Machine-learning estimates, not calculations

[ML-HSE06] silicon, one Ni atom in an interstitial position immediately neighbouring S occupying one Si site: complex binding energy, S_Si(+1) + Ni_i(0) → S_Si–Ni_i(+1) = 0.2 eV
[ML-estimated HSE06] HfZrO4 (Pc), nearest-neighbour configuration of one P atom in place of a host O atom and the Y_Hf substitutional defect, an ordered alloy: fixed-charge binding energy for P_O(+1) + Y_Hf(-1) → P_O–Y_Hf(0) = 0.31 eV
[estimated HSE06] wurtzite AlN, complex of B at an Al site and an extra, interstitial Mn atom: binding energy (positive if they attract) (B_Al(0) + Mn_i(+3) → B_Al–Mn_i(+3)) = 1.6 eV
[ML-estimated HSE06] α-Al2O3, 1NN complex of one F atom in an interstitial position with the O interstitial (remark: shallow levels aren't counted): transition level for -1/-3 relative to the VBM = 4.52 eV
[ML-estimated HSE06] baddeleyite-type HfO2, As_O-La_Hf complex (remark: shallow levels aren't counted): thermodynamic +1/0 level above the valence band = 2.39 eV
[ML-HSE06] 3C-SiC, C-site Ru with an adjacent C vacancy, q = -2: kinetic barrier to long-range diffusion = 4.68 eV
[ML-estimated HSE06] ZrO2 (P42/nmc), Cr in interstitial configuration [+3], tetragonal: migration barrier = 2.55 eV
[ML-predicted HSE06] β-Ga2O3, nearest-neighbour pair of Cd occupying one Ga site and Li at a site normally held by Ga: binding energy of the +1 complex = 1.02 eV